Estimated by a model fitted to DFT

TiRu(111) [Pm-3m] on Bi₂Te₂S(0001) [R-3m]; surrogate r2SCAN+rVV10 (remark: this method failed a lab check: work of separation); work of separation (WoS) 2.49 J/m2
P6/mmm YSi2(10-10) on Pnma SrRuO3(010); surrogate r2SCAN+rVV10; work of separation (WoS) 3.02 J/m2
LaPb₃(110) [Pm-3m] on La₂O₂Te(101) [I4/mmm]; surrogate r2SCAN+rVV10 (remark: this method failed a lab check: work of separation); work of separation (WoS) 0.97 J/m2
CuSe₂(001) [Pnnm] on GeO₂(110) [P4₂/mnm]; surrogate r2SCAN+rVV10 (remark: this method failed a lab check: work of separation); work of separation (WoS) 0.86 J/m2
BaAg₅(0001) [P6/mmm] on Mo₃Al₂C(100) [P4₁32]; surrogate r2SCAN+rVV10; work of separation (WoS) 2.39 J/m2
Rh(110) [Fm-3m] on Cu(100) [Fm-3m]; surrogate r2SCAN+rVV10; work of separation (WoS) 3.69 J/m2
Ni(100) [Fm-3m] on ZrGe₂(021) [Cmcm]; surrogate r2SCAN+rVV10; work of separation (WoS) 3.13 J/m2
Pm-3m ErMg(111) on Pm-3m HoHg(111); surrogate r2SCAN+rVV10; work of separation (WoS) 2.88 J/m2
P63/mmc AuSn(10-11) on Cmcm LaRh(010); surrogate r2SCAN+rVV10; work of separation (WoS) 2.25 J/m2
Pb(111) on YB6(111) (calcium hexaboride structure); surrogate r2SCAN+rVV10 (remark: this method has passed no lab check, and failed one on pairs that react); interfacial cleavage energy 0.73 J/m2
HfTe₂(0001) [P-3m1] on SrMoO₄(101) [I4₁/a]; surrogate r2SCAN+rVV10 (remark: this method failed a lab check: work of separation); work of separation (WoS) 0.3 J/m2
P-6m2 MoP(10-11) on R-3 Y6WO12(10-11); surrogate r2SCAN+rVV10 (remark: this method failed a lab check: work of separation); work of separation (WoS) 1.9 J/m2
V₂AlC(0001) [P6₃/mmc] on HfSiS(001) [P4/nmm]; surrogate r2SCAN+rVV10; work of separation (WoS) 2.87 J/m2
Pm-3m HoHg(110) on Pnma BaI2(001); surrogate r2SCAN+rVV10 (remark: this method failed a lab check: work of separation); work of separation (WoS) 0.78 J/m2
RhTe(10-11) [P6₃/mmc] on Bi₂O₂Te(101) [I4/mmm]; surrogate r2SCAN+rVV10 (remark: this method failed a lab check: work of separation); work of separation (WoS) 1.42 J/m2
P63/mmc Ru(10-11) on Fm-3m Pd(100); surrogate r2SCAN+rVV10; work of separation (WoS) 4.7 J/m2